crystal & space group & functional & mean electron effective mass [m_e] \\
\hline
RbIn(TeO4)2 & R-3 & ML-DFT (r2SCAN) & 0.49 \\
Li₆Ge₂S₇ & C2/c, No. 15 & ML-DFT (r2SCAN) & 1.01 \\